Estimated by a model fitted to DFT

| crystal | functional | remark | W$_{sep}$ [J/m^2] |
|---|---|---|---|
| Rh (001)/Nb-ended NbB$_{2}$ (0001) (aluminium diboride type) interface | ML-estimated r2SCAN+rVV10 | this method has passed no lab check, and failed one on pairs that react | 6.66 |
| hexagonal Re (10-10)/tetragonal MoSi$_{2}$ (101) interface | ML-estimated r2SCAN+rVV10 | - | 4.38 |
| trigonal SrZn$_{2}$P$_{2}$ (0001)/low-temperature CrI$_{3}$ (0001) interface | ML-estimated r2SCAN+rVV10 | - | 0.43 |
| pyrite-type PdAs$_{2}$ (100)/cubic LaRu$_{2}$ (100) interface | ML-estimated r2SCAN+rVV10 | - | 2.83 |
| tetragonal CoPt (001)/D8m W$_{5}$Si$_{3}$ (100) interface | ML-estimated r2SCAN+rVV10 | - | 3.8 |
| Cr (110)/Ti$_{2}$N (110) (anti-rutile type) interface | ML-estimated r2SCAN+rVV10 | this method has passed no lab check, and failed one on pairs that react | 3.26 |
| CsCl-type TiTc (110)/cubic LaPt$_{2}$ (110) interface | ML-estimated r2SCAN+rVV10 | - | 3.68 |
| P4/mmm FeNi(101) on I4/mmm TiH2(101) | ML-estimated r2SCAN+rVV10 | - | 3.14 |
| monoclinic MgWO$_{4}$ (010)/orthorhombic BaCl$_{2}$ (100) interface | ML-estimated r2SCAN+rVV10 | - | 0.55 |
| full-Heusler Co$_{2}$FeAl (100)/tetragonal Cu$_{2}$ZnSnSe$_{4}$ (100) interface | ML-estimated r2SCAN+rVV10 | this method failed a lab check: work of separation | 2.52 |
| CsCl-type HoMg (110)/CsCl-type TiRe (111) interface | ML-estimated r2SCAN+rVV10 | - | 3.44 |
| A15 W (100)/orthorhombic Ir$_{2}$Si (001) interface | ML-estimated r2SCAN+rVV10 | - | 5.41 |
| orthorhombic AgCuS (100)/tetragonal Sr$_{4}$As$_{2}$O (110) interface | ML-estimated r2SCAN+rVV10 | - | 0.92 |
| AlB2-type YbSi$_{2}$ (10-11)/orthorhombic PtGe (101) interface | ML-estimated r2SCAN+rVV10 | - | 2.21 |
| cubic YPt$_{3}$ (100)/hexagonal LaZn$_{5}$ (10-10) interface | ML-estimated r2SCAN+rVV10 | - | 4.28 |
| cubic FeNi$_{3}$ (111)/cubic GeTe (111) interface | ML-estimated r2SCAN+rVV10 | this method failed a lab check: work of separation | 1.61 |
| hexagonal HfB$_{2}$ (0001)/cubic Si (110) interface | ML-estimated r2SCAN+rVV10 | this method failed a lab check: work of separation | 4.31 |
| Fm-3m PtSn2(110) on Cmcm ScGe(010) | ML-estimated r2SCAN+rVV10 | - | 1.6 |
| Nb (110)/TaN-ended TaN (11−21) (ε-TaN structure) interface | ML-estimated r2SCAN+rVV10 | this method has passed no lab check, and failed one on pairs that react | 3.94 |
| R-3m AgScO2(0001) on Cmc21 Zn2PN3(100) | ML-estimated r2SCAN+rVV10 | - | 1.65 |
| Fm-3m LiI(111) on F-43m AlSb(111)A | ML-estimated r2SCAN+rVV10 | - | 0.55 |
| cubic ZrMo$_{2}$ (110)/orthorhombic Si$_{2}$N$_{2}$O (110) interface | ML-estimated r2SCAN+rVV10 | this method failed a lab check: work of separation | 2.76 |
| hexagonal YB$_{2}$ (11-20)/tetragonal ZnSnP$_{2}$ (110) interface | ML-estimated r2SCAN+rVV10 | this method failed a lab check: work of separation | 2.31 |
| cubic Nb$_{3}$Pt (111)/hexagonal CuS (0001) interface | ML-estimated r2SCAN+rVV10 | - | 4.29 |